Machine-learning estimates, not calculations

When the tungsten(110) (Im-3m)/SrGd$_{2}$O$_{4}$(100) (Pnma) interface is calculated with surrogate r2SCAN+rVV10 (remark: this method failed a lab check: work of separation), the work of separation is 1.1 J/m2.
When the gadolinium tantalate (001) (P2/c)/hafnium oxide (100) (P4$_{2}$/nmc) interface is calculated with surrogate r2SCAN+rVV10, the work of separation is 1.79 J/m2.
When P4/nmm SrTiN2(001) on P213 ZrOS(100) is calculated with surrogate r2SCAN+rVV10, the work of separation is 2.07 J/m2.
We ran surrogate r2SCAN+rVV10 on zinc(0001) deposited on B-terminated aluminium diboride-structured hafnium diboride (0001) (remark: this method has passed no lab check, and failed one on pairs that react) and found that its work of separation is 2.32 J/m2.